A fitted model's guesses for possibly hypothetical materials (not simulated directly).

ML-r2SCAN+rVV10 predicts that tetragonal In5Zn2SbSe11 (space group I4/m, No. 87) has an estimated least direct gap slope with log volume of 0.29 eV. ML-r2SCAN+U and HSE06 predicts that orthorhombic NiBiB3O7 (space group Aem2, No. 39) has an electronic polarisability of 13.0 Å³ per formula unit. ML-r²SCAN predicts that orthorhombic RuMg2Y (space group Cmcm, No. 63) has a lead of parallel spins over the best other order of 1 meV per magnetic atom. ML-r²SCAN gives monoclinic Pd3CuAl6Sr4 (space group Pm, No. 6) a colour CIELAB (L*) of 76.6.